1. (10-1) Lu₆Hf₃Ga₄Sn₂O₂₃ surface [Pm]: ML-r2SCAN meta-GGA ionization potential 5.10 eV
2. (110) Fr₂ZrI₂Cl₂F₂ surface [Cm]: ML-r2SCAN+rVV10 ionization potential 5.98 eV
3. Mg3Tl2Se6 [P3c1], (01-12) surface: ML-r2SCAN meta-GGA ionization potential 5.71 eV
4. (100) Pb₃TiO₅ surface [Pmm2]: ML-r2SCAN meta-GGA ionization potential 4.96 eV
5. (100) Ra₂YIn₃O₈ surface [P4/mmm]: ML-r2SCAN meta-GGA ionization potential 4.77 eV
6. (100) CPd(SeO₃)₂ surface [C2/c]: ML-r2SCAN meta-GGA ionization potential 6.13 eV
7. (010) UIBrO₄ surface [Pbam]: ML-r2SCAN meta-GGA ionization potential 6.21 eV
8. (02-21) NaCaCuCl₄ surface [R3m]: ML-r2SCAN meta-GGA ionization potential 4.87 eV
9. (311) Y₂SnS₄ surface [Fd-3m]: ML-r2SCAN meta-GGA ionization potential 4.75 eV
10. BeCdMg2P4 [P21], (10-2) surface: ML-r2SCAN meta-GGA ionization potential 4.47 eV
11. C20H14F4N4O2 [P-1], (1-20) surface: ML-r2SCAN+rVV10 ionization potential 5.87 eV
12. (010) TlAgMgCdS₄ surface [Pc]: ML-r2SCAN meta-GGA ionization potential 6.11 eV